Estimated by a model fitted to DFT

Crystal & Space group & System & Functional & Result \\
\hline
monoclinic HfO2 & - & substitutional Ta on the Hf site in the first coordination shell of Fe occupying one Hf site & ML-estimated HSE06 & complex binding energy, Fe_Hf(+1) + Ta_Hf(+1) → Fe_Hf–Ta_Hf(+2) -0.18 eV \\
corundum (Al2O3) & - & Y on Al's site next to interstitial Be & ML-estimated HSE06 & E_B (neutral) 0.48 eV \\
SiGe, ordered as zinc blende (the real alloy is random) & - & complex of an extra Ge atom between lattice sites and one Cu atom in place of a host Si atom at nearest-neighbour separation & estimated HSE06 & stabilization energy of the pair in Cu_Si(-1) + Ge_i(0) → Cu_Si–Ge_i(-1) 1.84 eV \\
c-BN & - & Ta on B's site next to interstitial Li & ML-predicted HSE06 & binding energy of the complex formed via Ta_B(0) + Li_i(+1) → Ta_B–Li_i(+1) 1.19 eV \\
quartz-type GeO2 & - & Lu on the Ge site paired with a H atom at an interstitial site & surrogate HSE06 & binding energy (positive if they attract) (Lu_Ge(+1) + H_i(+1) → Lu_Ge–H_i(+2)) 0.58 eV \\
3C-SiC & - & N_i interstitial beside substitutional Cl on the C sublattice & ML-HSE06 & binding energy (positive if they attract) (Cl_C(+1) + N_i(-1) → Cl_C–N_i(0)) 1.6 eV \\
diamond (C) & - & complex of one O atom in place of a host C atom and interstitial Mn at nearest-neighbour separation & surrogate HSE06 & binding energy (positive if they attract) (O_C(+1) + Mn_i(+1) → O_C–Mn_i(+2)) 2.37 eV \\
zinc-blende GaAs & - & H atom at an interstitial site beside a Cl atom occupying an As site & ML-estimated HSE06 & binding energy (positive if they attract) (Fermi level at the conduction band's bottom) 0.91 eV \\
HfZrO4 & Pc & I on O's site next to La on Zr's site, an ordered alloy & ML-estimated HSE06 & defect-pair binding energy for I_O(+1) + La_Zr(-1) → I_O–La_Zr(0) 0.57 eV \\
diamond cubic Si & - & nearest-neighbour configuration of the Cr interstitial and Cu at a site normally held by Si & ML-HSE06 & charge-neutral pair binding energy 2.13 eV \\
bixbyite In2O3 & - & Mo on In's site next to interstitial N & estimated HSE06 & stabilization energy of the pair in Mo_In(+3) + N_i(+2) → Mo_In–N_i(+5) -2.14 eV \\
α-quartz SiO2 & P3221 & interstitial F next to interstitial O & estimated HSE06 & binding energy, neutral complex from neutral partners 1.91 eV \\
β-Ga2O3 & - & copper at a gallium site paired with zinc on the gallium site & ML-predicted HSE06 & pair binding energy for a Fermi level at the conduction band's bottom -0.69 eV \\
zinc-blende GaP & - & W on Ga's site next to Zn on Ga's site & ML-predicted HSE06 & binding energy (positive if they attract) (between neutral defects) 1.86 eV \\
zinc-blende ZnS & F-43m & nearest-neighbor pair of a Re atom occupying a Zn site and a Ca_Zn substitution & ML-HSE06 & pair binding energy (Ca_Zn(0) + Re_Zn(0) → Ca_Zn–Re_Zn(0)) 0.14 eV \\
wurtzite GaN & P63mc & P substituting for N paired with an extra, interstitial Ni atom & ML-estimated HSE06 & Fermi-level-dependent binding energy at the conduction band's bottom 0.26 eV \\